Machine-learning estimates, not calculations

ML-predicted r2SCAN+rVV10 gives the F-43m InP(110)/R-3m NaHF$_{2}$(01-12) interface an ideal work of separation of 0.35 J/m^2. ML-predicted r2SCAN+rVV10 gives the Im-3m Na(100)/I-42d MgGeAs$_{2}$(110) interface (remark: this method failed a lab check: work of separation) an ideal work of separation of 1.17 J/m^2. ML-predicted r2SCAN+rVV10 gives the Pna2$_{1}$ BiInO$_{3}$(100)/Pm-3m UO$_{3}$(110) interface an ideal work of separation of 1.88 J/m^2. ML-predicted r2SCAN+rVV10 predicts that Fm-3m Co(110) on Pbcn Mo2C(010) has an ideal work of separation of 4.11 J/m^2. ML-predicted r2SCAN+rVV10 predicts that the Pnnm FeAs$_{2}$(010)/Pmn2$_{1}$ Cu$_{2}$ZnSiS$_{4}$(110) interface has an ideal work of separation of 0.65 J/m^2. ML-predicted r2SCAN+rVV10 predicts that P-421c Pd4S(100) on Fm-3m Rh(100) has an ideal work of separation of 4.17 J/m^2. ML-predicted r2SCAN+rVV10 predicts that the P4$_{2}$/mnm RuO$_{2}$(101)/Fd-3m LiZn(111) interface has an ideal work of separation of 2.2 J/m^2. ML-predicted r2SCAN+rVV10 predicts that the Pm-3m ScPt(111)/R-3m Sr$_{2}$NI(0001) interface (remark: this method failed a lab check: work of separation) has an ideal work of separation of 0.54 J/m^2. ML-predicted r2SCAN+rVV10 gives the Fm-3m Al(100)/P2$_{1}$3 OsSi(110) interface (remark: this method failed a lab check: work of separation) an ideal work of separation of 3.33 J/m^2. ML-predicted r2SCAN+rVV10 gives P4/mmm TaRu(101) on Fm-3m Ca(100) an ideal work of separation of 2.16 J/m^2. ML-predicted r2SCAN+rVV10 gives the Pm-3n Nb$_{3}$Sn(110)/Fm-3m LaMg$_{3}$(110) interface an ideal work of separation of 2.83 J/m^2. ML-predicted r2SCAN+rVV10 gives the I4/mmm Gd$_{2}$BiO$_{2}$(001)/I4/mmm Pt$_{2}$Si(100) interface an ideal work of separation of 2.88 J/m^2. ML-predicted r2SCAN+rVV10 gives the Pmn2$_{1}$ WTe$_{2}$(001)/P6$_{3}$/mmc Ho(0001) interface an ideal work of separation of 1.79 J/m^2. ML-predicted r2SCAN+rVV10 gives the P-31m BaSb$_{2}$O$_{6}$(10-12)/Cmcm InPO$_{4}$(011) interface an ideal work of separation of 1.57 J/m^2. ML-predicted r2SCAN+rVV10 gives the F-43m GaN(100)/P2$_{1}$2$_{1}$2$_{1}$ BeO$_{2}$H$_{2}$(001) interface an ideal work of separation of 4.2 J/m^2. ML-predicted r2SCAN+rVV10 gives the P6$_{3}$/mmc Zn(10-10)/I4/mmm HfH$_{2}$(112) interface an ideal work of separation of 2.12 J/m^2. ML-predicted r2SCAN+rVV10 predicts that the Fm-3m Pd(111)/Pm-3m NiAl(111) interface has an ideal work of separation of 4.26 J/m^2. ML-predicted r2SCAN+rVV10 gives the Pm-3m YPd$_{3}$(100)/P4/nmm ThOS(001) interface (remark: this method failed a lab check: work of separation) an ideal work of separation of 1.71 J/m^2. ML-predicted r2SCAN+rVV10 predicts that the P2$_{1}$3 PtAl(110)/R-3m LiPb(11-20) interface has an ideal work of separation of 2.07 J/m^2. ML-predicted r2SCAN+rVV10 predicts that the Im-3m Na(100)/Pm-3m SrTl(111) interface has an ideal work of separation of 0.84 J/m^2. ML-predicted r2SCAN+rVV10 gives the GaN(10−10)/Zn(0001) interface (remark: this method failed its lab check) an ideal work of separation of 1.32 J/m^2. ML-predicted r2SCAN+rVV10 gives the Fm-3m Li$_{2}$Se(111)/P2$_{1}$/m ZrSe$_{3}$(001) interface an ideal work of separation of 0.32 J/m^2. ML-predicted r2SCAN+rVV10 predicts that P213 RhSi(100) on F-43m LiZnN(100) (remark: this method failed a lab check: work of separation) has an ideal work of separation of 1.85 J/m^2. ML-predicted r2SCAN+rVV10 predicts that the P6$_{3}$/mcm Ti$_{5}$Si$_{3}$(10-10)/Fm-3m YH$_{2}$(110) interface has an ideal work of separation of 2.31 J/m^2. ML-predicted r2SCAN+rVV10 gives the Pm-3m AuZn(100)/P6$_{3}$/mmc AuSn(0001) interface an ideal work of separation of 2.27 J/m^2. ML-predicted r2SCAN+rVV10 predicts that the Fm-3m Ni(100)/R3m NiS(11-20) interface has an ideal work of separation of 3.06 J/m^2. ML-predicted r2SCAN+rVV10 predicts that the Pm-3n Mo$_{3}$Ge(111)/P6$_{3}$/mmc InGaO$_{3}$(0001) interface (remark: this method failed a lab check: work of separation) has an ideal work of separation of 2.66 J/m^2. ML-predicted r2SCAN+rVV10 gives the InTaO$_{4}$(010)/Ni(111) interface (remark: this method failed a lab check: a work of adhesion's change between two substrates) an ideal work of separation of 1.75 J/m^2. ML-predicted r2SCAN+rVV10 gives the Cmcm TiSi$_{2}$(010)/Fm-3m KF(100) interface (remark: this method failed a lab check: work of separation) an ideal work of separation of 0.42 J/m^2. ML-predicted r2SCAN+rVV10 predicts that the Fm-3m ScSe(100)/Cmcm InI(010) interface (remark: this method failed a lab check: work of separation) has an ideal work of separation of 0.39 J/m^2. ML-predicted r2SCAN+rVV10 predicts that Pm-3m VIr3(100) on Cmcm ScGe2(010) has an ideal work of separation of 5.28 J/m^2. ML-predicted r2SCAN+rVV10 gives the R-3m MoB$_{2}$(01-12)/R-3m Ba$_{2}$NF(0001) interface (remark: this method failed a lab check: work of separation) an ideal work of separation of 1.25 J/m^2.